Task: estimate the ML-r2SCAN meta-GGA result for Sn$_{3}$Ta$_{5}$ in R$\bar{3}$m, rhombohedral.
Answer: shear modulus G 66 GPa

Task: estimate the ML-HSE06 + spin-orbit coupling result for Al0.25Ga0.75As0.875Sb0.125/GaP0.5Sb0.5 on Ge(001) (remark: this method failed a lab check).
Answer: hole barrier from Al$_{0.25}$Ga$_{0.75}$As$_{0.875}$Sb$_{0.125}$ into GaP$_{0.5}$Sb$_{0.5}$ -0.32 eV